These calculated values have been blurred a little, so none is exact.

The short answer is that the approximate HSE06 hybrid DFT metastable (-1/-2) thermodynamic transition level below the conduction band edge for F on O's site next to Zr on Hf's site in HfO2 (Pca21) is 0.55 eV.
Note on a Si–Si defect pair (SiHf–SiHf) in HfO2 (hafnia) (Pca2_1): metastable (0/-1) thermodynamic transition level below the conduction band edge with approximate HSE06 hybrid DFT is 0.1 eV.
In the case of Ge on Zr's site in monoclinic ZrO2 (P21/c), the metastable (0/-1) thermodynamic transition level below the conduction band edge from approximate HSE06 hybrid DFT is about 1.16 eV.
Here the metastable (0/-1) thermodynamic transition level below the conduction band edge for a Mg–Mg defect pair (MgHf–MgHf) in ferroelectric orthorhombic hafnia (remark: the host may rearrange around Mg_Hf–Mg_Hf(0)) is given by approximate HSE06 hybrid DFT as about 4.67 eV.
In approximate HSE06 hybrid DFT, the metastable (-1/-2) thermodynamic transition level below the conduction band edge associated with a vacancy–H defect pair (V_{O}–H_{i}) in A-lanthana is about 0.64 eV.
The approximate HSE06 hybrid DFT number for the metastable (-2/-3) thermodynamic transition level below the conduction band edge of an Al–Mg defect pair (AlHf–MgHf) in ferroelectric orthorhombic hafnia is about 4.35 eV.
